## Al<sub>4</sub>GaAgS<sub>8</sub> (aluminum gallium silver sulfide) [F-43m, cubic]
ML-r2SCAN+rVV10 results
heat capacity per unit mass at constant volume and 298 K: 0.56 J g⁻¹ K⁻¹

## LaMnCuSb2 [R-3m]
ML-r2SCAN meta-GGA results
resistivity–mean free path product along the best axis: 78 ×10⁻¹⁶ Ω m²